Estimated by a model fitted to DFT

Na(110) bonded to YTaO₄(1̄11) (M′-fergusonite structure) by surrogate r²SCAN+rVV10 (remark: this method failed a lab check: a work of adhesion's change between two substrates) → work of separation 0.57 J/m²
VB₂(101̄1) with an AuZn(111) overlayer by surrogate r²SCAN+rVV10 → work of separation 2.17 J/m²
P63/mmc Mo2GaC(10-12) on Fm-3m NdTe(100) by surrogate r²SCAN+rVV10 → work of separation 1.89 J/m²
Mo₃Ge(100) with a Tc(0001) overlayer by surrogate r²SCAN+rVV10 → work of separation 4.45 J/m²
Cmc21 Si2N2O(100) on R-3 La4Ti3O12(0001) by surrogate r²SCAN+rVV10 → work of separation 1.18 J/m²
I4/mcm W5Si3(101) on R-3c Zr3O(10-11) by surrogate r²SCAN+rVV10 → work of separation 3.77 J/m²
TiGa₃(001) with an YH₂(111) overlayer by surrogate r²SCAN+rVV10 → work of separation 1.9 J/m²
Ni₃Si(110) with a RuO₂(110) overlayer by surrogate r²SCAN+rVV10 → work of separation 2.71 J/m²
R-3 Mo3Te4(10-11) on Cmcm BaPd(010) by surrogate r²SCAN+rVV10 → work of separation 1.19 J/m²
P-3m1 Ta2C(0001) on P4/nmm WO3(001) by surrogate r²SCAN+rVV10 (remark: this method failed a lab check: work of separation) → work of separation 2.59 J/m²
LiI(100) with a Cu(100) overlayer by surrogate r²SCAN+rVV10 (remark: this method failed a lab check: work of separation) → work of separation 0.58 J/m²
ScRh₃(111) with a Pd₃Sn(111) overlayer by surrogate r²SCAN+rVV10 → work of separation 3.82 J/m²
LaNi₂(111) with a fcc Co(110) overlayer by surrogate r²SCAN+rVV10 → work of separation 2.93 J/m²
Pd₇Se₄(110) with a WC(101̄1) overlayer by surrogate r²SCAN+rVV10 → work of separation 3.36 J/m²
Fe₂B(101) with a NiSi₂(111) overlayer by surrogate r²SCAN+rVV10 → work of separation 3.73 J/m²
YOF(011̄2) with a Nb₃Te(111) overlayer by surrogate r²SCAN+rVV10 (remark: this method failed a lab check: work of separation) → work of separation 1.58 J/m²
P63/mmc Pr(0001) on P-3m1 CaO2H2(0001) by surrogate r²SCAN+rVV10 (remark: this method failed a lab check: work of separation) → work of separation 0.77 J/m²
P63/mmc Ti2GaN(0001) on Im-3m Li(111) by surrogate r²SCAN+rVV10 → work of separation 2.19 J/m²
Pd₄S(110) with a RuAl(111) overlayer by surrogate r²SCAN+rVV10 → work of separation 4.57 J/m²
CaSO₄(100) with an AgBr(111) overlayer by surrogate r²SCAN+rVV10 → work of separation 0.29 J/m²
Fd-3m MgAl2O4(110) on F-43m TiNiSn(110) by surrogate r²SCAN+rVV10 → work of separation 2.11 J/m²
LiPd(0001) with a Mo₂N(101) overlayer by surrogate r²SCAN+rVV10 → work of separation 4.01 J/m²
Ba(110) bonded to CeO₂(111) (fluorite structure) by surrogate r²SCAN+rVV10 (remark: this method failed a lab check: a work of adhesion's change between two substrates) → work of separation 2.04 J/m²
P63/mmc Mg(10-10) on Fm-3m Li2Se(111) by surrogate r²SCAN+rVV10 (remark: this method failed a lab check: work of separation) → work of separation 0.35 J/m²